Output of a DFT surrogate for possibly hypothetical materials (not calculations).

Within ML-r2SCAN+rVV10 with HSE06 band edges, a lanthanum oxyorthosilicate (100)/hexagonal molybdenum ditelluride (0001) junction is found to have a valence offset (film less substrate) of -1.27 eV.
a Ba2TiSi2O8(100)/hexagonal boron nitride (0001) junction was studied in ML-r2SCAN+rVV10 with HSE06 band edges, where its valence offset (film less substrate) equals -1.96 eV.